These calculated values have been blurred a little, so none is exact

{"compound": "Si", "system": "pair made of an interstitial H atom and a C substitutional", "method": "approximate HSE06", "association energy (neutral pair from neutral constituents, > 0 is attractive) [eV]": 1.26}